Surrogate-model predictions

Pm-3m ScRh3(111) on Pna21 BeSiN2(100) by estimated r2SCAN+rVV10 (remark: this method failed a lab check: work of separation) → work of separation W$_{sep}$ 3.3 J m⁻²
Au (111) (Fm-3m)/Co$_{2}$MnAl (111) (Fm-3m) by estimated r2SCAN+rVV10 → work of separation W$_{sep}$ 3.3 J m⁻²
Fd-3m CoCr2O4(110) on Fd-3m MgAl2O4(110) by estimated r2SCAN+rVV10 → work of separation W$_{sep}$ 4.6 J m⁻²
SrTiO$_{3}$ (100) (Pm-3m)/AgAuF$_{4}$ (100) (I4/mcm) by estimated r2SCAN+rVV10 → work of separation W$_{sep}$ 1.1 J m⁻²